These calculated values have been blurred a little, so none is exact.

At the approximate DFT-r2SCAN level, the migration barrier along [0 0 1] for K migration by the interstitial mechanism in Si2N2O (Cmc21, orthorhombic, charge +1) is 0.9 eV.
Entry for diffusion of the Ag_Co-v_Co complex in hcp Co: approximate DFT-r2SCAN 2D migration barrier in the (0 0 1) plane = 0.45 eV.
As for Mo diffusing interstitially in diamond-cubic C (q=0) (remark: At the highest saddle the closed shell isn't the lowest electronic state), the ΔEm for 3D migration with approximate DFT-r2SCAN comes out at 4.6 eV.
The value we adopt for the approximate DFT-r2SCAN ΔEm for 3D migration of Mg migration by the vacancy mechanism in Co (P63/mmc, hcp, on Co's site, paired with a vacancy of Co) is 1.50 eV.
With approximate DFT-r2SCAN, the ΔEm for 3D migration for diffusion of the S_N-v_N complex in rock-salt ZrN is 3.5 eV.
Next is diffusion of the Zn_Ga-v_Ga complex in β-Ga2O3 (q=-4) (remark: The guest and the vacancy have formal charges of one sign, so they may repel, and be kept together only by the definition), where approximate DFT-r2SCAN puts the migration barrier along [0 0 1] at 1.81 eV.
Applied to B diffusing interstitially in β-Si3N4 (q=+1), approximate DFT-r2SCAN gives the migration barrier along [0 0 1] as about 0.8 eV.
The approximate DFT-r2SCAN prediction for the ΔEm for 3D migration of O diffusing interstitially in zinc-blende ZnS (q=-2) is 1.8 eV.
The approximate DFT-HSE06 2D migration barrier in the (0 0 1) plane for Mn diffusing interstitially in hexagonal La2O3 (q=+2, unpaired electrons: 5) (remark: The lowest form's or the saddle's largest moves, in the smaller cell and then in HSE06, add up to over 0.8 Å, so HSE06's value is less sure) is 0.36 eV.
Method: approximate DFT-HSE06; property: ΔEm for 3D migration; structure: W migration by the interstitial mechanism in InP (F-43m, zinc-blende, charge +1, unpaired electrons: 1) (remark: The search reached its limit of time before it had tried every likely hop, so a lower path is likelier than usual; If the spin changes on the way, to 3 unpaired electrons, the barrier in r2SCAN could be as low as 0.95 eV; If the spin changes on the way, to 3 unpaired electrons, the barrier in HSE06 could be as low as 0.78 eV); value: about 1.3 eV.
For the ΔEm for 3D migration of Ge migration by the interstitial mechanism in ZnS (F-43m, zinc-blende, charge +2) (remark: The lowest form's or the saddle's largest moves, in the smaller cell and then in HSE06, add up to over 0.8 Å, so HSE06's value is less sure), approximate DFT-HSE06 yields about 0.44 eV.
The approximate DFT-HSE06 2D migration barrier in the (0 0 1) plane for Co migration by the interstitial mechanism in GaN (P63mc, wurtzite, charge +2, unpaired electrons: 3) is 1.7 eV.
Going by approximate DFT-r2SCAN, the 2D migration barrier in the (0 0 1) plane for Sn migration by the vacancy mechanism in GaN (P63mc, wurtzite, on Ga's site, paired with a vacancy of Ga, charge -2) should be about 2.4 eV.
When diffusion of the In_Al-v_Al complex in zinc-blende AlAs (q=-3) is treated with approximate DFT-HSE06, the ΔEm for 3D migration is 1.58 eV.
